Estimates for ideal, clean interfaces

When a Pt (100)/ZnSiAs2 (100) junction is calculated with estimated r2SCAN+rVV10 (remark: this method failed a lab check: work of separation), the ideal work of separation is 3.1 J/m².
We ran estimated r2SCAN+rVV10 on a NbP (103)/PdHg (101) junction and found that its ideal work of separation is 1.9 J/m².
When a Co2FeAl (111)/Ge (100) junction is calculated with estimated r2SCAN+rVV10 (remark: this method failed a lab check: work of separation), the ideal work of separation is 3.5 J/m².
We ran estimated r2SCAN+rVV10 on a TiAl (001)/hexagonal YSi2 (10-11) junction and found that its ideal work of separation is 3.4 J/m².
We ran estimated r2SCAN+rVV10 on a TiRu (110)/InGaSb2 (001) [zincblende (100)] junction (remark: this method failed a lab check: work of separation) and found that its ideal work of separation is 2.4 J/m².
We ran estimated r2SCAN+rVV10 on a Co2MnGa (110)/Cu3TaTe4 (100) junction (remark: this method failed a lab check: work of separation) and found that its ideal work of separation is 1.3 J/m².
We ran estimated r2SCAN+rVV10 on an Au (100)/Ta2B (001) junction and found that its ideal work of separation is 4.4 J/m².
When a LaSe (100)/TaC (100) junction is calculated with estimated r2SCAN+rVV10, the ideal work of separation is 1.4 J/m².